MoB on a Si(110) substrate | ML-r2SCAN with HSE06 band edges (remark: this method failed a lab check) | n-type Schottky barrier 0.50 eV
Hf2Ga3 on Si(111) | ML-r2SCAN with HSE06 band edges (remark: this method failed a lab check) | n-type Schottky barrier 0.39 eV